NiMn6V6O24 (space group P-1) by ML-r2SCAN+U => largest spin moment within a sphere 3.7 μB
Al4HfO8 (space group P3_221) by ML-DD-r2SCANH with spin-orbit coupling => excess of the least direct gap over the band gap by DD-r2SCANH 0.05 eV
Sr3Rb4F10 (space group P-1) by ML-r2SCAN+U shifted to the HSE06 gap => direct absorption at 589 nm 0 per μm
CdBe4S5 (space group P3m1) by ML-r2SCAN meta-GGA => zero point energy 64 meV/atom